Rough figures, taken from calculations and perturbed at random

{"compound": "HfO2", "space_group": "Pca21", "system": "Ta_Hf-Y_Hf pair", "method": "approximate HSE06", "remark": "some electrons of Ta_Hf–Y_Hf(-3) may be the host's own", "complex binding energy for total charge -3 [eV]": -0.1}